Machine-learning estimates for real and hypothetical materials:

crystal  space group  method  width of hyperbolic range [eV]
Ca5IrRu2  Pbam  ML-r²SCAN  0.00
tetragonal Zr$_3$Fe$_3$PdPt$_2$O$_5$  I4mm  ML-r²SCAN  0.19
tetragonal Al$_5$Zn$_6$Cr$_{25}$Ga$_4$  P4mm  ML-r²SCAN  0.00
orthorhombic LaMg$_3$ZrNi$_4$  Cmcm  ML-r²SCAN  0.00
monoclinic MgGa$_4$Al  C2/m  ML-r²SCAN  0.00
orthorhombic ZrV$_5$Mo$_6$  Immm  ML-r²SCAN  0.00
orthorhombic MnCo$_4$Ga$_3$  Fmm2  ML-r²SCAN  0.00
orthorhombic ordered Ba$_{0.5}$Sr$_{0.5}$In$_3$  Pmm2  ML-r²SCAN  0.00
orthorhombic Te$_3$Pd$_2$Ga$_3$  Cmcm  ML-r²SCAN  0.03
SrAgGa4  Cmcm  ML-r²SCAN  0.00
trigonal TiTeS  P3m1  ML-r²SCAN+rVV10  0.00
Ti2MnPd3  Cmmm  ML-r²SCAN  0.00
trigonal SrTi$_5$Al$_3$Fe$_4$Mo  P$\bar{3}$m1  ML-r²SCAN  0.00
tetragonal NbRu$_2$Ir  P4/mmm  ML-r²SCAN  0.00
monoclinic Sc$_2$VC$_2$  C2/c  ML-r²SCAN  0.00
Ti2PaInC  P4/mmm  ML-r²SCAN  0.00
tetragonal Mg$_2$Fe$_4$C  I4$_1$/amd  ML-r²SCAN  0.00
orthorhombic Ge$_4$Al  Cmcm  ML-r²SCAN  0.24
CuPdOS  P4/nmm  ML-r²SCAN  0.00
ScCuAg  P-62m  ML-r²SCAN  0.00
tetragonal V$_5$In$_3$  I4/mmm  ML-r²SCAN  0.00
orthorhombic Ca$_3$Ni$_2$Ir$_7$Rh$_2$  Fddd  ML-r²SCAN  0.00
monoclinic ZnHg$_8$Ga$_2$  C2/m  ML-r²SCAN  0.00
monoclinic Pd$_3$Cu$_2$  C2/m  ML-r²SCAN  0.00
orthorhombic SrLa$_2$Pd$_4$As$_4$  Pmmm  ML-r²SCAN  0.00
tetragonal BaSrIrO$_4$  I4mm  ML-r²SCAN  0.91
Nb3Ru2Au  P4/mmm  ML-r²SCAN  0.00
hexagonal Zr$_6$SiZn$_2$  P$\bar{6}$2m  ML-r²SCAN  0.00
IrPdZn4  C2/m  ML-r²SCAN  0.00
orthorhombic Y$_2$Co$_2$In  Cmmm  ML-r²SCAN  0.00
orthorhombic Cr$_2$Y$_5$  Ibam  ML-r²SCAN  0.00
rhombohedral SrNi$_2$CuGa$_4$  R$\bar{3}$m  ML-r²SCAN  0.01